- C2H6AlF4N5 (space group P-1): ML-r²SCAN+rVV10 E_f -1.21 eV atom⁻¹